Output of a DFT surrogate for possibly hypothetical materials (not simulated directly):

Crystal; Symmetry; Method; Absorption of a small sphere in water (400 to 700 nm) [μm²/μm³]
CuSb2Te; R-3m, no. 166; ML-r2SCAN+rVV10; 8.79
La4Ni3Ir; Pmm2, no. 25; ML-r2SCAN; 14.1
CrCo4Ni; P4/mmm; ML-r2SCAN; 11.1
Ag2BiTlSe4; Imma, no. 74; ML-r2SCAN; 8.70
Hf9InAl2; P4/mmm; ML-r2SCAN; 13.8
YRhGa5; P4/mmm, no. 123; ML-r2SCAN; 13.0
ScMn8GaSi3C2; P4/m, no. 83; ML-r2SCAN; 13.3
Sr2Ru7P8; P42/m; ML-r2SCAN; 11.9